Learned estimates of DFT results for known or invented materials:

ML-r2SCAN run on RuAg2 (space group I4/mmm) finished: formation energy per atom = 0.22 eV per atom
ML-r2SCAN run on Y7HfGe8O28 (space group P1) finished: formation energy per atom = -2.78 eV per atom
ML-r2SCAN run on Zr16Al4C13O7 (space group P3m1) finished: formation energy per atom = -1.67 eV per atom
ML-r2SCAN+U run on LiCo3Fe7SiO16 (space group R3m) finished: formation energy per atom = -1.79 eV per atom
ML-rev-vdW-DF2 run on IrS6Cl3 (space group R-3c) finished: formation energy per atom = -0.32 eV per atom
ML-HSE06 run on Eu2Hf2O7 (space group Fd-3m) finished: formation energy per atom = -3.44 eV per atom
ML-r2SCAN run on Ta12Mn3Cr2Mo (space group P2) finished: formation energy per atom = -0.02 eV per atom
ML-r2SCAN+rVV10 run on PtZr2Se6 (space group C2/m) finished: formation energy per atom = -1.13 eV per atom